Estimates for ideal, clean interfaces

SrZrO3(001) [Pnma] with a BiInO3(100) [Pna21] overlayer / estimated r2SCAN+rVV10 / interfacial work of separation: 2.56 J/m2
CuZn(110) on an OsO2(110) (rutile structure) substrate / estimated r2SCAN+rVV10 (remark: this method has passed no lab check, and failed one on pairs that react) / interfacial work of separation: 1.95 J/m2
Y3GaO6(110) [Cmc21] with a NbRu(110) [P4/mmm] overlayer / estimated r2SCAN+rVV10 (remark: this method failed a lab check: work of separation) / interfacial work of separation: 1.85 J/m2
PtSn(10-11) [P63/mmc] with a ScPt3(100) [Pm-3m] overlayer / estimated r2SCAN+rVV10 / interfacial work of separation: 3.06 J/m2